Estimates, from a fitted model

For each compound: ML-estimated Poisson's ratio; ML-estimated Debye temperature [K]; ML-estimated atomic volume [Å³]; ML-estimated ΔH_f [eV/atom]; ML-estimated bulk modulus [GPa]
YAlCu2 [Fm-3m] 0.33 308 16.82 -0.40 94
Yb₁₆Ce₃Tl₆Sn₅ 0.23 169 30.0 -0.57 44.5
YSe₀.₂Cu₀.₈ 0.30 270 22.0 -0.56 70
LuIrGa₂ 0.33 243 17.49 -0.78 129
ErAlTeO₆ 0.28 520 11.60 -2.69 168
MnSi2Os4Se 0.32 275 14.41 -0.24 211
GeH₆C₅N₈ 0.29 275 12.47 0.12 11.1
NbH₂Cl₇ 0.25 165 24.1 -1.08 7.8
tetragonal CaSm₂Al₂O₇ [I4/mmm] 0.23 606 11.20 -3.64 172
Al₃Rh 0.26 478 15.03 -0.67 138
Ti₃Nb₂O₃N₂ 0.27 576 10.98 -2.24 232
BaInGaS₄ 0.27 237 26.5 -1.37 35.7
Ho₃OsB₇ 0.19 547 11.54 -0.69 190
Na₂CuFeZn₂O₅ 0.34 385 12.61 -1.62 89
Ta₀.₉Nb₀.₁C₀.₈₇ 0.22 584 11.32 -0.75 332
BaS₀.₉Se₀.₁ 0.26 238 32.7 -2.40 46.3
trigonal LiMgVSe₀.₁O₃.₉ [P31c] 0.26 568 11.07 -2.61 84
Ho₃AsN₄O 0.28 411 13.20 -1.73 160
Pr₀.₆₉Ho₂.₃₁NbO₇ 0.27 434 13.37 -3.63 144
Ta0.985S1.8O0.2 [P-3m1] 0.23 245 18.91 -1.29 60
GeNOs2 0.31 325 12.47 0.04 273
CuCa(FeAs)₄ 0.29 301 15.64 -0.36 89
tetragonal Mo₅MgTa₁.₈₄Ti₀.₁₆ [I4/mcm] 0.32 369 16.55 -0.06 214